{"formula": "TiCoGe", "sg": "P63/mmc", "xc": "ML-DFT (r2SCAN)", "intrinsic resistivity at 300 K [μΩ cm]": 56}
{"formula": "amorphous B30Mg53Mo17", "xc": "ML-DFT (r2SCAN)", "remark": "a learned potential made the glass; the modulus is about 15% above a fully relaxed glass's", "elastic modulus [GPa]": 75}